crystal; functional; remark; hole barrier from the first layer into the second [eV]
In0.875Ga0.125As0.5625Sb0.4375/GaAs1−xSbx (x = 0.9375) interface grown on In0.125Al0.875Sb(001); ML-HSE06 with spin–orbit coupling; this method failed a lab check; -0.27
In0.8125Ga0.1875P/InAs0.75P0.25 on AlAs(001); ML-HSE06 with spin–orbit coupling; this method failed a lab check; -0.56
Al0.6875Ga0.3125N/Mg0.1875Zn0.8125O on Cd0.1875Zn0.8125O(0001); ML-HSE06 with spin–orbit coupling; this method failed a lab check; -0.10
In0.5625Ga0.4375As/In0.25Al0.75As0.75Sb0.25 on GaSb(001); ML-HSE06 with spin–orbit coupling; this method failed a lab check; 0.12
InxGa1−xP (x = 0.875)/Hg0.0625Mg0.9375S0.6875Te0.3125 interface grown on InP(001); ML-HSE06 with spin–orbit coupling; this method failed a lab check; 0.49
AlxGa1−xAs (x = 0.1875)/AlAs1−xPx (x = 0.375) interface grown on Al0.3125Ga0.6875P(001); ML-HSE06 with spin–orbit coupling; this method failed a lab check; 0.73
GaAs1−xSbx (x = 0.5)/In0.3125Al0.6875As0.875Sb0.125 interface grown on Ge(110); ML-HSE06 with spin–orbit coupling; this method failed a lab check; 0.61
Ge1−xSnx (x = 0.09375)/Zn0.1875Cd0.8125S0.4375Te0.5625 interface grown on Si0.25Ge0.75(001); ML-HSE06 with spin–orbit coupling; this method failed a lab check; 0.84
GaAs1−xPx (x = 0.25)/GaAs1−xPx (x = 0.1875) interface grown on GaAs(001); ML-HSE06 with spin–orbit coupling; this method failed a lab check; -0.01
Si0.96875Ge0.03125/Ge on Si0.375Ge0.625(001); ML-HSE06 with spin–orbit coupling; this method failed a lab check; -0.71
InAs1−xPx (x = 0.25)/AlxGa1−xAs (x = 0.625) interface grown on In0.5625Al0.4375P(001); ML-HSE06 with spin–orbit coupling; this method failed a lab check; 0.49
GaSb/InxAl1−xSb (x = 0.375) interface grown on In0.5Al0.5Sb(001); ML-HSE06 with spin–orbit coupling; this method failed a lab check; 0.41
Al0.375Ga0.625As/AlAs on In0.0625Ga0.9375As(001); ML-HSE06 with spin–orbit coupling; this method failed a lab check; 0.38
GaN/In0.375Al0.1875Ga0.4375N interface grown on GaN(0001); ML-HSE06 with spin–orbit coupling; this method failed a lab check; -0.25
Si1−xGex (x = 0.75)/Si1−xGex (x = 0.65625) interface grown on Si0.71875Ge0.28125(001); ML-HSE06 with spin–orbit coupling; this method failed a lab check; 0.10
AlAs/In0.5625Al0.4375P on InP(001); ML-HSE06 with spin–orbit coupling; this method failed a lab check; 0.16
Si1−xGex (x = 0.46875)/Al0.9375Ga0.0625As0.6875P0.3125 interface grown on Si0.8125Ge0.1875(110); ML-HSE06 with spin–orbit coupling; this method failed a lab check; 0.76
Si1−xGex (x = 0.9375)/Si1−xGex (x = 0.1875) interface grown on Si(001); ML-HSE06 with spin–orbit coupling; this method failed a lab check; 0.79
GaSb/Si1−xGex (x = 0.78125) interface grown on In0.125Ga0.875As(001); ML-HSE06 with spin–orbit coupling; this method failed a lab check; 0.58
Hg0.25Zn0.625Mg0.125Se/In0.3125Al0.1875Ga0.5P interface grown on InP(001); ML-HSE06 with spin–orbit coupling; this method failed a lab check; -0.38
GaSb/In0.9375Ga0.0625P0.625Sb0.375 interface grown on GaSb(001); ML-HSE06 with spin–orbit coupling; this method failed a lab check; 0.39
In0.0625Al0.75Ga0.1875N/AlxGa1−xN (x = 0.75) interface grown on GaN(0001); ML-HSE06 with spin–orbit coupling; this method failed a lab check; -0.02
Si1−xGex (x = 0.8125)/Si1−xGex (x = 0.75) interface grown on Ge(110); ML-HSE06 with spin–orbit coupling; this method failed a lab check; 0.04
Al0.0625Ga0.9375As0.875P0.125/InAs interface grown on GaAs(001); ML-HSE06 with spin–orbit coupling; this method failed a lab check; -0.42
InxAl1−xAs (x = 0.25)/Si0.875Ge0.0625Sn0.0625 interface grown on Si0.25Ge0.75(001); ML-HSE06 with spin–orbit coupling; this method failed a lab check; -0.26
GaAs1−xSbx (x = 0.625)/GaSb interface grown on InP(001); ML-HSE06 with spin–orbit coupling; this method failed a lab check; -0.33
InAs/In0.875Ga0.125As0.5625P0.4375 interface grown on InP(001); ML-HSE06 with spin–orbit coupling; this method failed a lab check; 0.27
Al0.0625Ga0.9375As/Ge on Si0.875Ge0.125(001); ML-HSE06 with spin–orbit coupling; this method failed a lab check; -0.63
AlxGa1−xSb (x = 0.6875)/AlAs1−xSbx (x = 0.6875) interface grown on GaSb(001); ML-HSE06 with spin–orbit coupling; this method failed a lab check; 0.25
GaP1−xSbx (x = 0.375)/Ge interface grown on GaAs(110); ML-HSE06 with spin–orbit coupling; this method failed a lab check; -0.35
ZnxCd1−xSe (x = 0.1875)/InP interface grown on GaAs(001); ML-HSE06 with spin–orbit coupling; this method failed a lab check; -0.30
In0.625Ga0.375As0.875Sb0.125/CdSe interface grown on GaP(001); ML-HSE06 with spin–orbit coupling; this method failed a lab check; 1.05